# Machine-learning estimates

Q: What does ML-r2SCAN give for Li8SnI4N2 in P-1 (at 300 K)?
A: The lattice contribution to thermal conductivity in the isotopically pure limit is 0.98 W/(m K).

Q: What does ML-r2SCAN give for CuC6N4H6 in P21/c (temperature: 300)?
A: The κ_L (avg., isotopically pure, 300 K, r2SCAN-BTE) is 1.21 W/(m K).

Q: What does ML-r2SCAN+rVV10 give for FeZn4Se5 in I-4 (T = 300 K)?
A: The lattice contribution to thermal conductivity in the isotopically pure limit is 13.9 W/(m K).

Q: What does ML-r2SCAN+rVV10 give for HfBaRb2Se4 in P2_1/c (temperature: 300)?
A: The κ_L (avg., isotopically pure, 300 K, r2SCAN-BTE) is 0.35 W/(m K).

Q: What does ML-r2SCAN give for Ca6PN2Br3 in C2/m (at 300 K)?
A: The lattice contribution to thermal conductivity in the isotopically pure limit is 2.71 W/(m K).

Q: What does ML-r2SCAN+rVV10 give for ZnYNaTe3 in Cmcm?
A: The κ_L (avg., isotopically pure, 300 K, r2SCAN-BTE) is 0.97 W/(m K).

Q: What does ML-r2SCAN+rVV10 give for Ga4SnAs2Se in I-42m?
A: The κ_L (avg., isotopically pure, 300 K, r2SCAN-BTE) is 13.7 W/(m K).

Q: What does ML-r2SCAN+rVV10 give for RbCsSe in Pnma (T = 300 K)?
A: The lattice contribution to thermal conductivity in the isotopically pure limit is 0.54 W/(m K).

Q: What does ML-r2SCAN give for AlCa2SbO6 in R-3 (temperature: 300)?
A: The κ_L (avg., isotopically pure, 300 K, r2SCAN-BTE) is 4.4 W/(m K).

Q: What does ML-r2SCAN give for ThGeO4 in Pmm2 (temperature: 300)?
A: The κ_L (avg., isotopically pure, 300 K, r2SCAN-BTE) is 7.5 W/(m K).

Task: estimate the ML-r2SCAN result for RbAsF4 in P2_1.
Answer: κ_L (avg., isotopically pure, 300 K, r2SCAN-BTE) 0.56 W/(m K)

Q: What does ML-r2SCAN give for AlBeSiAs3 in P2_1 (temperature: 300)?
A: The κ_L (avg., isotopically pure, 300 K, r2SCAN-BTE) is 61 W/(m K).